Q: What does ML-r²SCAN with HSE06's shift give for amorphous In33Ag16Se28Te23 (remark: a learned potential made the glass; this method failed a lab check)?
A: The estimated Tauc gap is 0.76 eV.

Q: What does ML-r²SCAN with HSE06's shift give for amorphous Ge21In10Te69 (remark: a learned potential made the glass; this method failed a lab check)?
A: The estimated Tauc gap is 0.58 eV.

Q: What does ML-r²SCAN with HSE06's shift give for amorphous Ti63Si29Al8 oxide (remark: a learned potential made the glass; this method failed a lab check)?
A: The estimated Tauc gap is 4.27 eV.

Task: estimate the ML-r²SCAN with HSE06's shift result for amorphous Al0.63Mg0.21Ca0.16O0.464N0.567 (remark: a learned potential made the glass; this method failed a lab check).
Answer: estimated Tauc gap 3.74 eV